Q: What does ML-r²SCAN+rVV10 give for Rb7Zr3Ag2I6Cl15 in #52?
A: The hole mass is 2.9 m_e.

Task: estimate the ML-r²SCAN+U result for CuNi7Ta16O48 in #2.
Answer: hole mass 12 m_e

Q: What does ML-r2SCAN meta-GGA give for ErBiGeO5 in #61?
A: The hole mass is 5 m_e.

Task: estimate the ML-r²SCAN+rVV10 result for Ba2SrAl2P4 in #12.
Answer: hole mass 0.7 m_e